Rough figures, taken from calculations and perturbed at random

According to approximate r2SCAN, vacancy-mediated Re diffusion in ZrN (space group Fm-3m) (rock-salt, on Zr's site, paired with a vacancy of Zr) (remark: The lowest form has the vacancy as far from the guest as the definition allows, so they may repel, and be kept together only by the definition) has a migration barrier (in all three dimensions) of 3.3 eV. At the approximate HSE06 level, C substituting for O beside Al on the Hf site in HfZrO4 (space group Pc) (an ordered alloy) (remark: the host may rearrange around C_O(+4)) shows a fixed-charge binding energy for Al_Hf(-1) + C_O(+4) → Al_Hf–C_O(+3) of 1.99 eV. According to approximate HSE06, N hopping via vacancies in HfO2 (space group Pca21) (polar orthorhombic, on O's site, paired with a vacancy of O, charge +1) has an energy barrier for diffusion (excluding formation) (along [0 0 1]) of 1.06 eV. According to approximate HSE06, the Cl_Se-H_i complex in zinc-blende ZnSe has a binding energy for E_F pinned at the conduction band's bottom of 1.12 eV. At the approximate HSE06 level, the V_N defect immediately neighbouring B occupying one Si site in β-Si3N4 (remark: B_Si–v_N(-4) can rearrange into a lower defect; the host may rearrange around B_Si–v_N(-4); B_Si–v_N(-4) may not be converged) shows a binding energy when E_F lies at the conduction band's bottom of -1.48 eV. According to approximate HSE06, one Ti atom in place of a host Mg atom immediately neighbouring one B atom in place of a host Mg atom in rock-salt MgO (remark: B_Mg–Ti_Mg can rearrange into a lower defect) has a binding energy for E_F pinned at mid-gap of 0.25 eV. At the approximate HSE06 level, Ca on the Zr sublattice next to a single Ti atom replacing Zr in monoclinic ZrO2 (remark: the host may rearrange around Ca_Zr–Ti_Zr(0); the host may rearrange around Ca_Zr(0)) shows a fixed-charge binding energy for Ca_Zr(0) + Ti_Zr(0) → Ca_Zr–Ti_Zr(0) of 0.52 eV. At the approximate HSE06 level, a silicon vacancy next to an extra, interstitial fluorine atom in 4H-SiC (space group P63mc) (remark: v_Si–F_i(+1) can rearrange into a lower defect; v_Si–F_i can rearrange into a lower defect; v_Si can rearrange into a lower defect) shows a complex binding energy for total charge +1 of 3.57 eV. According to approximate HSE06, the nearest-neighbour configuration of a single N vacancy and O substituting for N in wurtzite GaN has a +4/+2 level, VBM-referenced of -0.07 eV. At the approximate HSE06 level, substitutional F on the O sublattice next to N on the O site in bixbyite In2O3 shows a binding energy (positive if they attract) (F_O(+1) + N_O(0) → F_O–N_O(+1)) of -0.18 eV. At the approximate HSE06 level, Hf on In's site next to interstitial F in InGaZnO4 (space group P2/m) (an ordered alloy) (remark: Hf_In–F_i can rearrange into a lower defect; F_i can rearrange into a lower defect) shows a binding energy (positive if they attract) (Hf_In(+1) + F_i(-1) → Hf_In–F_i(0)) of 0.35 eV. According to approximate HSE06, a vacant Al site in α-Al2O3 (space group R-3c) (remark: the host may rearrange around v_Al(+1); v_Al can rearrange into a lower defect) has a +1/0 level, VBM-referenced of 1.62 eV. According to approximate HSE06, the Si vacancy beside a B_Si substitution in SiGe, ordered as zinc blende (the real alloy is random) (remark: B_Si–v_Si can rearrange into a lower defect; B_Si(-1) can rearrange into a lower defect) has a complex binding energy for total charge 0 of 0.51 eV. At the approximate HSE06 level, a single C atom replacing N in the first coordination shell of a vacancy left by a missing N atom in wurtzite AlN (space group P63mc) shows a binding energy (positive if they attract) (C_N(-1) + v_N(0) → C_N–v_N(-1)) of 0.5 eV. At the approximate HSE06 level, In on Ga's site next to Zn on Ga's site in zinc-blende GaAs shows a binding energy (positive if they attract) (between neutral defects) of 0.16 eV. At the approximate HSE06 level, a P atom occupying a Te site beside As on the Te site in zinc-blende CdTe (space group F-43m) (remark: the host may rearrange around As_Te(+1); the host may rearrange around P_Te(+1)) shows a binding energy associated with As_Te(+1) + P_Te(+1) → As_Te–P_Te(+2) of 0.88 eV.